Neural-network predictions for materials that may not exist:

We ran ML-r2SCAN on Fe2Si5 in C2/m, #12 and found that its shear modulus is 121 GPa.
When ordered AlSb0.5P0.5 in P-4m2, #115 is calculated with ML-r2SCAN+rVV10, the shear modulus is 39.1 GPa.
We ran ML-r2SCAN+rVV10 on InSc9Ge3Sb3P in P4_2mc, #105 and found that its shear modulus is 45.7 GPa.
We ran ML-r2SCAN+rVV10 on Bi2ZnK2Rb2 in R-3m, #166 and found that its shear modulus is 5.0 GPa.
We ran ML-r2SCAN on VNbGeC in R-3m, #166 and found that its shear modulus is 97 GPa.
When Ba2Ca18Mn6Sb4Au7 in Cm, #8 is calculated with ML-r2SCAN+rVV10, the shear modulus is 19.4 GPa.
We ran ML-r2SCAN on Co4V in I4/m, #87 and found that its shear modulus is 98 GPa.
We ran ML-r2SCAN on GaZn2Hf in P4/mmm, #123 and found that its shear modulus is 79 GPa.
We ran ML-r2SCAN on VHfInO6 in P-31c, #163 and found that its shear modulus is 74 GPa.
When Y2BeO4 in Pnma, #62 is calculated with ML-r2SCAN+U, the shear modulus is 65 GPa.
We ran ML-r2SCAN on Re2VNbBa2O14 in P-1, #2 and found that its shear modulus is 19.8 GPa.
When SeZr3P4 in P3m1 is calculated with ML-r2SCAN, the shear modulus is 53 GPa.
When CdZn2GeSe4 in I-4, #82 is calculated with ML-r2SCAN+rVV10, the shear modulus is 16.9 GPa.
When Na3GeSe3 in R-3, #148 is calculated with ML-r2SCAN+rVV10, the shear modulus is 14.4 GPa.
We ran ML-r2SCAN+U on NiSb3O6 in P1, #1 and found that its shear modulus is 26.0 GPa.
We ran ML-r2SCAN+U on MoScFe2O6 in R3, #146 and found that its shear modulus is 79 GPa.